| Crystal | Theory | ΦBn [eV] |
|---|---|---|
| Al3Sc(111) on La2SiO5(100) (X1 oxyorthosilicate structure) | ML-r2SCAN+rVV10 with HSE06 band edges | 2.09 |
| Ga(010) coating on AlF3(11−20) | ML-r2SCAN+rVV10 with HSE06 band edges | 2.17 |
| Cu(111) coating on YF3(001) | ML-r2SCAN+rVV10 with HSE06 band edges | 4.50 |
| Sn(100) coating on TiO2-terminated BaTiO3(001) | ML-r2SCAN+rVV10 with HSE06 band edges | -0.04 |
| TiN(001) coating on SrO(110) | ML-r2SCAN+rVV10 with HSE06 band edges | 0.78 |
| Pb(001) on CdF2(110) (fluorite structure) | ML-r2SCAN+rVV10 with HSE06 band edges | 0.54 |
| Ag(111) on MgSiN2(100) (β-NaFeO2 structure) | ML-r2SCAN+rVV10 with HSE06 band edges | 3.44 |
| AgMg(110) coating on B2O3(01−11) | ML-r2SCAN+rVV10 with HSE06 band edges | 2.38 |
| Tl(0001) coating on NaCl(001) | ML-r2SCAN+rVV10 with HSE06 band edges | 2.48 |
| NiAl(110) on LiNbO3(11−20) (lithium niobate structure) | ML-r2SCAN+rVV10 with HSE06 band edges | 0.75 |
| Sn(100) coating on MgF2(100) | ML-r2SCAN+rVV10 with HSE06 band edges | 2.26 |
| AgMg(110) coating on Sb2O3(100) | ML-r2SCAN+rVV10 with HSE06 band edges | 0.79 |
| Co(0001) coating on KTaO3(110) | ML-r2SCAN+rVV10 with HSE06 band edges | -0.26 |
| Sc(0001) on TiO2(001) (anatase structure) | ML-r2SCAN+rVV10 with HSE06 band edges | -0.04 |
| Au(001) coating on LaInO3(001) | ML-r2SCAN+rVV10 with HSE06 band edges | 2.17 |
| CuZn(110) on PbF2(111) (fluorite structure) | ML-r2SCAN+rVV10 with HSE06 band edges | 2.26 |
| Ag(111) coating on LiTaO3(10−10) | ML-r2SCAN+rVV10 with HSE06 band edges | 1.52 |
| Sn(100) on SiC(110) (zinc blende structure) | ML-r2SCAN+rVV10 with HSE06 band edges | 0.51 |
| Zr(0001) coating on Zr-terminated SrZrO3(101) | ML-r2SCAN+rVV10 with HSE06 band edges | 1.09 |
| Re(0001) on Sn-ended SrSnO3(010) (orthorhombic perovskite structure) | ML-r2SCAN+rVV10 with HSE06 band edges | 0.72 |
| Ga(010) on SrO(001) (rock salt structure) | ML-r2SCAN+rVV10 with HSE06 band edges | 2.30 |
| Ta(110) coating on TiO2-terminated SrTiO3(001) | ML-r2SCAN+rVV10 with HSE06 band edges | 0.07 |
| Rh(111) coating on baddeleyite-type ZrO2(−111) | ML-r2SCAN+rVV10 with HSE06 band edges | 2.03 |
| Na(110) coating on corundum-type Al2O3(11−20) | ML-r2SCAN+rVV10 with HSE06 band edges | 2.29 |